Estimated by a model fitted to DFT

| Crystal | Symmetry | System | Theory | Result |
|---|---|---|---|---|
| theta-Al2O3 | C2/m | substitutional La on the Al site and As occupying one Al site side by side | surrogate HSE06 | binding energy when E_F lies at the valence band's top -0.44 eV |
| monoclinic HfO2 | - | complex of a titanium atom occupying a hafnium site and substitutional tungsten on the hafnium sublattice | estimated HSE06 | binding energy of the pair in charge state 0 0.12 eV |
| β-Ga2O3 | - | vacant Ga site and C at a site normally held by Ga side by side | ML-estimated HSE06 | binding energy for C_Ga(+1) + v_Ga(-3) → C_Ga–v_Ga(-2) 2.02 eV |